the Ga₀.₂₅Al₀.₇₅As/Ga₀.₀₆₂₅Al₀.₉₃₇₅As heterojunction, (001) orientation, at the in-plane lattice constant of InP was studied in ML-HSE06 with spin–orbit coupling (remark: this method failed a lab check), where its hole barrier from the first layer into the second equals 0.11 eV.
Within ML-r2SCAN, the (1 0 0) intermetallic Y₁₂Co₆Ga surface (#204) is found to have an adsorption energy of CO by r2SCAN of -3.12 eV.
O diffusion via vacancies in rubidium sodium titanium oxide (Rb₃NaTiO₄) (#14) (ion charge: -2, path: the easiest) was studied in ML-HSE06 on a learned potential's paths, where its migration barrier equals 0.65 eV.
Within ML-r2SCAN+rVV10, potassium tantalum chromium selenide (KTa₅CrSe₁₀) (#160) (remark: without LO-TO splitting) is found to have a highest zone-center phonon frequency of 287 cm⁻¹.